Within ML-r2SCAN, Ge2IrPu (space group P1) is found to have a plasma frequency of 1.14 eV. Zr3Co6Si5 (space group Pmmn) was studied in ML-r2SCAN, where its plasma frequency equals 1.82 eV. ScSe3 (space group Cmcm) was studied in ML-r2SCAN+rVV10, where its plasma frequency equals 6.68 eV. AsCu2NiS4 (space group I-42m) was studied in ML-r2SCAN, where its plasma frequency equals 1.35 eV. Sc6Mn2Nb5Co15B8 (space group P4/mbm) was studied in ML-r2SCAN, where its plasma frequency equals 1.88 eV. Within ML-r2SCAN, PaNiAg4 (space group P4/nmm) is found to have a plasma frequency of 3.72 eV. La2Sc3Ga4 (space group P21/c) was studied in ML-r2SCAN, where its plasma frequency equals 1.47 eV. CoLa3Zn (space group C2/m) was studied in ML-r2SCAN+rVV10, where its plasma frequency equals 2.28 eV. Within ML-r2SCAN, V3CoGa5 (space group P-62m) is found to have a plasma frequency of 1.72 eV. Within ML-r2SCAN, La2PdPtZn (space group Imm2) is found to have a plasma frequency of 3.62 eV. TaIr4Ga3 (space group Pm) was studied in ML-r2SCAN, where its plasma frequency equals 4.23 eV. Within ML-r2SCAN, AuIr7La4Ni2 (space group P4/mbm) is found to have a plasma frequency of 2.71 eV. Within ML-r2SCAN+rVV10, Hf2Cu6Ge6Te11 (space group Imm2) is found to have a plasma frequency of 1.29 eV. CrGa3Ru4 (space group I4/mmm) was studied in ML-r2SCAN, where its plasma frequency equals 4.31 eV. Within ML-r2SCAN, In2Mg6Ni16RhV5 (space group R3m) is found to have a plasma frequency of 2.02 eV. Within ML-r2SCAN, Rh3CuZn2 (space group P4/mmm) is found to have a plasma frequency of 6.15 eV. Within ML-r2SCAN, HfPtZr2 (space group Fm-3m) is found to have a plasma frequency of 4.24 eV. Within ML-r2SCAN, TiW3 (space group P4/mmm) is found to have a plasma frequency of 6.92 eV. AlFe3NbPt5 (space group P4/mmm) was studied in ML-r2SCAN, where its plasma frequency equals 4.21 eV. Within ML-r2SCAN, Au2Pd3Ta (space group P-3m1) is found to have a plasma frequency of 4.01 eV. Be4C4GeTi2 (space group Pmm2) was studied in ML-r2SCAN, where its plasma frequency equals 3.94 eV. Within ML-r2SCAN, AlAu6Sr (space group P4/mmm) is found to have a plasma frequency of 5.22 eV. Ag4In3Ni2 (space group C2/m) was studied in ML-r2SCAN, where its plasma frequency equals 5.84 eV. Within ML-r2SCAN, from the Fermi surface, PaRu2 (space group R3m) is found to have a directionally averaged Drude plasma energy of 2.74 eV. Within ML-r2SCAN, GeMnYb (space group Pmm2) is found to have a plasma frequency of 1.14 eV. Within ML-r2SCAN, Ga4Rh2RuY (space group R-3m) is found to have a plasma frequency of 3.82 eV. Within ML-r2SCAN, GeNTi6 (space group R-3m) is found to have a plasma frequency of 2.42 eV. Au2Pd6Pt (space group C2/m) was studied in ML-r2SCAN, where its plasma frequency equals 4.68 eV. Within ML-r2SCAN, C3O4Zr8 (space group C2/m) is found to have an intraband plasma energy at the r2SCAN level of 3.32 eV. Within ML-r2SCAN, Ba6NiSc3SrTe3 (space group C2/m) is found to have a plasma frequency of 1.19 eV. Within ML-r2SCAN, from the Fermi surface, As5O17Sr5 (space group R-3m) is found to have a directionally averaged Drude plasma energy of 1.31 eV. Within ML-r2SCAN, FeTi6Zn (space group I4/mmm) is found to have a plasma frequency of 2.42 eV.